Estimated by a model fitted to DFT

formula, space group, case, method, remark, result
2H-MoS2, P63/mmc, F_S substitutional defect paired with substitutional P on the Mo site at nearest-neighbour distance, ML-predicted HSE06, shallow levels aren't counted, position of the 0/-1 level above the VBM 1.15 eV
wurtzite GaN, P63mc, Hf on the Ga sublattice and a single C atom replacing Ga side by side, ML-HSE06, shallow levels aren't counted, transition level above valence band (+1/0) 3.02 eV
zircon (ZrSiO4), -, C replacing a Si atom paired with a K interstitial, ML-predicted HSE06, shallow levels aren't counted, transition level above valence band (+1/-1) 5.05 eV
hexagonal La2O3, P-3m1, Hf_La-P_La complex, surrogate HSE06, shallow levels aren't counted, transition level above valence band (+1/-1) 4.25 eV
"Hf0.5Zr0.5O2 in hafnia's polar orthorhombic form, with Hf and Zr in alternate (001) planes", -, first-neighbour pair formed by the Na-on-Zr substitution and a vacancy left by a missing O atom, ML-predicted HSE06, shallow levels aren't counted, transition level above valence band (+1/-1) 1.26 eV
zinc-blende GaP, -, 1NN complex of the N_P substitutional defect with C at an interstitial site, ML-estimated HSE06, shallow levels aren't counted, +2/+1 ionization level above the VBM 0.18 eV
beta-Si3N4, -, Re replacing a Si atom paired with Si at a N site, ML-estimated HSE06, shallow levels aren't counted, (-3/-4) level measured from the valence band maximum 5.72 eV
wurtzite ZnO, P63mc, 1NN complex of S on the O sublattice with substitutional C on the O site, ML-estimated HSE06, shallow levels aren't counted, "+4/+2 level, VBM-referenced 0.35 eV"
α-quartz SiO2, -, interstitial F next to interstitial O, ML-predicted HSE06, shallow levels aren't counted, ε(+1/0) referenced to the valence band edge 0.61 eV
wurtzite AlN, -, substitutional Li on the Al site next to Ba occupying one Al site, ML-predicted HSE06, shallow levels aren't counted, ε(+1/0) above the valence band maximum 1.12 eV
rhombohedral LaAlO3, R-3c, Fe substituting for La and the Si_Al substitutional defect on neighbouring sites, ML-estimated HSE06, shallow levels aren't counted, ε(+2/+1) − E_V 0.52 eV
alpha-Al2O3, -, N atom occupying an O site beside Ga on the Al site, surrogate HSE06, shallow levels aren't counted, (+4/+3) level measured from the valence band maximum 0.11 eV
polar orthorhombic HfO2, Pca21, Sn on Hf's site next to Ti on Hf's site, ML-HSE06, shallow levels aren't counted, energy of the -3/-4 transition above the valence band top 5.49 eV
HfSiO4, I41/amd, nearest-neighbour configuration of the O vacancy and the Al-on-Hf substitution, surrogate HSE06, shallow levels aren't counted, ε(+2/+1) referenced to the valence band edge 0.2 eV
monoclinic ZrO2, -, Be on the Zr sublattice next to one Cu atom in an interstitial position, ML-HSE06, shallow levels aren't counted, ε(+2/+1) above the valence band maximum 0.73 eV
3C-SiC, F-43m, Au_C-Cr_C pair, ML-predicted HSE06, shallow levels aren't counted, +3/+2 ionization level above the VBM 0.09 eV